Machine-learning estimates for real and hypothetical materials (not first-principles results)

Formula; Space group; Case; Theory; Remark; Result
Cmcm KCuO₂(110) with a Cmcm ZrTe₅(010) overlayer; -; -; ML-r2SCAN+rVV10; this method failed a lab check; interfacial work of separation 0.2 J m-2
orthorhombic Sm₂Ni₂Hg; Cmmm; Sm_Hg + Hg_Sm antisite pair, charge: 0; ML-r2SCAN; -; energy cost of swapping two nearby atoms 1.9 eV
Sc2Se2S; Ibam; -; ML-r2SCAN+rVV10; -; m_e* 0.5 mₑ
hexagonal elemental silver (Ag); P6₃/mmc; Cr as a dilute alloying solute; ML-r2SCAN; -; heat of solution ΔH_sol from the pure element 0.8 eV
tetragonal ZnCu₃In₄; P4/mmm; -; ML-r2SCAN; -; bulk elastic modulus 79 GPa
a-Al–Mo–Zr–Sr (43 at.% Al, 24 at.% Mo, 18 at.% Zr and 15 at.% Sr); -; -; ML-r2SCAN; a learned potential made the glass; energy of formation 0.0 eV per atom
BaSi gate electrode on amorphous ZrO₂; -; -; ML-r2SCAN; a learned potential made the glass; unrelaxed work of adhesion 2.2 J m-2
hexagonal Zr₅BiSb₃; P6₃/mcm; (101̄0)-oriented surface; an ML model of the study of adsorption in HSE06 (starting from r2SCAN's structures); -; E_ads(S) from HSE06 -3.0 eV
Fd3̄m Ge(100) with a P6₂22 NbGe₂(0001) overlayer; -; -; ML-r2SCAN+rVV10; this method failed a lab check; interfacial work of separation 2.1 J m-2
Gd2(CN2)3; R-3c; at 300 K; ML-r2SCAN; -; isotopically pure lattice thermal conductivity 2.3 W m⁻¹ K⁻¹
amorphous Y70Al16Hf14 oxide; -; -; ML-r2SCAN+rVV10; a learned potential made the glass; energy of formation -3.7 eV per atom
GaAs₁₋ₓPₓ (x = 0.5)/In₀.₂₅Ga₀.₇₅As₀.₅₆₂₅Sb₀.₄₃₇₅ heterostructure, (001) orientation, at the in-plane lattice constant of In₀.₈₁Al₀.₁₉As; -; -; ML-HSE06 with spin–orbit coupling; this method failed a lab check; valence band lineup (GaAs₀.₅P₀.₅ measured from In₀.₂₅Ga₀.₇₅As₀.₅₆₂₅Sb₀.₄₃₇₅) -0.2 eV
Im3̄m Fe(110) with a Fm3̄m Al(111) overlayer, coincidence cell 2; -; -; ML-r2SCAN+rVV10; this method failed a lab check; interfacial work of separation 3.8 J m-2
monoclinic Fe₂Nb₄O₁₃; C2/m; (001)-oriented surface; ML-r2SCAN; -; ionization potential 6.8 eV
Sb(0001)/ZnF₂(100) (rutile structure) interface; -; -; ML-r2SCAN+rVV10; this method failed a lab check; interfacial work of separation 0.2 J m-2
rhombohedral CuCoO₃; R3̄; (0001)-oriented surface, from the bulk band edges; ML-HSE06; -; ionization potential 6.9 eV